Surrogate-model predictions

| Crystal | Case | Theory | Remark | Result |
|---|---|---|---|---|
| 4H-SiC | nearest-neighbor pair of Sc replacing a C atom and an Al atom occupying a C site | estimated HSE06 | shallow levels aren't counted | -1/-2 level relative to the VBM 2.49 eV |
| polar orthorhombic HfO2 | complex of Se substituting for O and a H interstitial | surrogate HSE06 | shallow levels aren't counted | transition level above valence band (-1/-3) 5.85 eV |
| hafnon, HfSiO4 | As on Hf's site next to Mg on Si's site | estimated HSE06 | shallow levels aren't counted | thermodynamic -3/-5 level above the valence band 6.61 eV |
| litharge-type SnO | C on Sn's site next to a vacancy of O | surrogate HSE06 | shallow levels aren't counted | (+1/0) level measured from the valence band maximum 0.47 eV |